Estimates from a network trained on simulations (not calculations)

an ML model of a dielectric-dependent hybrid + SOC run on junction between KTaO₃ and Y₀.₅La₀.₅GaO₃, (001) orientation, at the in-plane lattice constant of SrSn₀.₇₅Ti₀.₂₅O₃ (remark: this method failed a lab check) finished: barrier height for holes going from the first layer to the second layer = 0.04 eV